Q: What does ML-r²SCAN give for SnAgIrF6 (space group P-31c)?
A: The mean electron effective mass is 0.78 electron masses.

Q: What does ML-r2SCAN+rVV10 give for ZnIr2Se4 (space group Fd-3m) (remark: without LO-TO splitting)?
A: The highest zone-center phonon frequency is 262 cm⁻¹.

Task: estimate the ML-r2SCAN+rVV10 result for non-crystalline Si33.5Ba5.4Y2.5O23.4N35.2 (remark: a learned potential made the glass).
Answer: density 3.44 g/cm³

Q: What does ML-r²SCAN give for LiMnBe3NiPd6 (space group C2/m)?
A: The plasma frequency is 3.80 eV.

Q: What does ML-r2SCAN with HSE06 band edges give for a Si atom occupying an As lattice site (Si_As) in Sr2Zn2As3 (space group C2/m) (remark: further charges may be stable)?
A: The transition level above valence band (0/-1) is 0.06 eV.

Q: What does ML-r2SCAN with HSE06 band edges give for SiGe(110) covered by Ti2AlC (remark: this method failed a lab check)?
A: The electron barrier is 0.52 eV.

Q: What does ML-r²SCAN give for Mg3Al3Cu2Sb2 (space group Amm2)?
A: The bulk modulus is 67 GPa.

Q: What does ML-r²SCAN give for CaTi2V2N5 (space group C2/m)?
A: The shear modulus is 159 GPa.

Q: What does ML-r²SCAN give for Ba3AlRhO6 (space group R-3c)?
A: The static dielectric constant is 14.1.

Task: estimate the ML-r2SCAN+rVV10 result for Ba3HgGe2Te6 (space group I-42d).
Answer: mean electron effective mass 0.44 electron masses

Task: estimate the ML-r²SCAN result for non-crystalline Nb17.4Zr5Ti4.1W2.9O70.5 (remark: a learned potential made the glass).
Answer: static dielectric constant 21.5

Q: What does ML-r²SCAN give for the (201) surface of CaNi2Sb2 (space group P4/nmm)?
A: The work function is 4.02 eV.

Task: estimate the ML-r²SCAN result for a (021) slab of CaTc4Si2 (space group Cmmm).
Answer: work function 4.07 eV

Q: What does ML-r²SCAN give for a (01-11) slab of dichromium boride (Cr2B) (space group P-3m1)?
A: The adsorption energy of Cl by r2SCAN is -2.11 eV.

Task: estimate the ML-r2SCAN+rVV10 result for La3ScSe6 (space group Pnnm).
Answer: hole mass 0.61 m_e

Task: estimate the ML-r2SCAN+rVV10 result for (NF4)(AlF4) (space group Pbcm).
Answer: mean electron effective mass 3.6 electron masses

Q: What does ML-r2SCAN+U and HSE06 give for NiAu2O4 (space group I4/mmm)?
A: The static dielectric constant is 8.8.

Q: What does ML-HSEsol give for Na2MgSe2 (space group Ibam)?
A: The estimated band gap is 3.15 eV.

Task: estimate the ML-HSE06 result for an Al atom occupying a Sn lattice site (Al_Sn) in Ag2SnSSe2 (space group Cmc21) (remark: further charges may be stable).
Answer: transition level above valence band (0/-1) 0.09 eV

Q: What does ML-r²SCAN give for non-crystalline SnSe (atomic ratio Sn:Se = 45:55) (remark: a learned potential made the glass)?
A: The static dielectric constant is 29.1.

Q: What does ML-r²SCAN give for α-Ga2O3(0001) covered by TaRh3?
A: The interface energy is 1.65 J/m².

Q: What does ML-r2SCAN+rVV10 give for AgHgS (space group C2/m)?
A: The hole mass is 0.65 m_e.

Q: What does ML-r²SCAN give for the La_Pd + Pd_La antisite pair in LaPdSe (space group P4/nmm) (charge: 0)?
A: The energy to exchange two nearby atoms is 3.77 eV.

Q: What does ML-r²SCAN give for Nb11Fe4H14N2 (space group I41/amd)?
A: The formation energy is -0.32 eV per atom.